Surrogate-model predictions

sinoite (Si2N2O), Li occupying one Si site directly beside one Be atom in an interstitial position by ML-estimated HSE06 (remark: shallow levels aren't counted) => (+1/0) level measured from the valence band maximum 1.68 eV
HfZrO4 (Pc), first-neighbour pair formed by the F_O substitutional defect and interstitial F, an ordered alloy by ML-HSE06 => binding energy of the 0 complex 0.58 eV
litharge-type SnO, Mg_Sn substitutional defect with Si on the Sn sublattice as its nearest neighbour by ML-HSE06 => binding energy (positive if they attract) (between neutral defects) 0.19 eV
wurtzite AlN, one Mo atom in place of a host Al atom and one Mg atom in place of a host Al atom side by side by ML-predicted HSE06 (remark: shallow levels aren't counted) => +2/+1 level below the conduction band minimum 4.16 eV
C (Fd-3m), Mn on C's site next to vanadium (V, which isn't a vacancy) on C's site by estimated HSE06 (remark: shallow levels aren't counted) => donor level (0/+) above Ev 2.24 eV
cubic BN, Li_i-Li_i pair by estimated HSE06 (remark: shallow levels aren't counted) => ε(+2/0) above the valence band maximum 4.17 eV
α-Al2O3, Cu atom at an interstitial site paired with an extra, interstitial Ni atom by ML-predicted HSE06 (remark: shallow levels aren't counted) => transition level for +1/-1 relative to the VBM 6.96 eV
cubic In2O3, Ca atom occupying an In site next to a Co_i interstitial by estimated HSE06 (remark: shallow levels aren't counted) => (+2/+1) level measured from the valence band maximum 1.23 eV
4H-SiC (P63mc), Ti atom occupying a Si site beside substitutional Pd on the C sublattice by ML-predicted HSE06 (remark: shallow levels aren't counted) => position of the 0/-1 level above the VBM 1.95 eV
rock-salt MgO, 1NN complex of the N interstitial with F substituting for O by surrogate HSE06 (remark: shallow levels aren't counted) => ε(+2/+1) referenced to the valence band edge 1.73 eV
wurtzite BeO, +1 state of W_i by estimated HSE06 => rate-limiting migration barrier 2 eV
tetragonal ZrO2, -6 state of vacancy-mediated Be_Zr (V_Zr partner) by estimated r2SCAN => kinetic barrier to long-range diffusion 2.2 eV
monoclinic HfO2, Al_Hf-O_i complex by ML-estimated HSE06 => charge-neutral pair binding energy 1.27 eV
Si-I, Cl-on-Si substitution paired with Na at an interstitial site at nearest-neighbour distance by ML-predicted HSE06 => energy released by the reaction Cl_Si(0) + Na_i(+1) → Cl_Si–Na_i(+1) 0.72 eV
zinc-blende InP, first-neighbour pair formed by the P monovacancy and a single B atom replacing In by ML-predicted HSE06 => energy gain upon B_In(0) + v_P(+3) → B_In–v_P(+3) 0.45 eV
sphalerite ZnSe, Te_Se-V_Se complex by estimated HSE06 => binding energy at E_F = mid-gap 0.18 eV